Approximate values from a learned model for possibly hypothetical materials:

Crystal  Theory  Remark  Estimated E_Tauc [eV]
amorphous Sc57Zn43 oxide  ML-r2SCAN with HSE06's shift  a learned potential made the glass; this method failed a lab check  4.35